Estimates from a network trained on simulations for materials that may not exist (not first-principles results):

When silver hydride (Ag₄H) (Immm) is calculated with ML-DFT (r2SCAN), the interband part of Im ε(ω) at a photon energy of 1.25 eV is 6.

We ran ML-HSE06 + SOC on InAs0.9375P0.0625/Al0.5625Ga0.4375As0.375Sb0.625 on InP(110) and found that its estimated band gap of InAs₀.₉₃₇₅P₀.₀₆₂₅ is 0.41 eV.

When a-Si₀.₈Y₀.₂O₀.₉₇N₀.₆₂ is calculated with ML-r2SCAN with HSE06's shift (remark: a learned potential made the glass; this method failed a lab check), the refractive index at a wavelength of 633 nm is 1.81.

We ran ML-DFT (r2SCAN) on Mg6PdIn (P-6m2) and found that its C12 is 38 GPa.